Machine-learning estimates, not calculations

Compound	Functional	Remark	Work of separation [J/m²]
HfSi(210) with a Pa(101) overlayer	surrogate r2SCAN+rVV10	-	3.1
RbSmO₂(10-14) with a Ba₃SiO₅(112) overlayer	surrogate r2SCAN+rVV10	-	0.6
TmNiSb(110) with a Zn₂SnO₄(100) [spinel (110)] overlayer	surrogate r2SCAN+rVV10	-	2.4
Ba₂ZnO₃(001) with a ScAl₃(100) overlayer	surrogate r2SCAN+rVV10	this method failed a lab check: work of separation	1.3